Properties predicted by machine learning

tetragonal AlAgCu2 [P4/mmm] by ML-r2SCAN => lowest plasmon 13.3 eV
Hf3C [I4/m] by ML-r2SCAN => lowest plasmon 18.5 eV
orthorhombic Ni4LaGe [Cmmm] by ML-r2SCAN => lowest plasmon 14.5 eV
rhombohedral V2Sc3 [R-3] by ML-r2SCAN => lowest plasmon 11.2 eV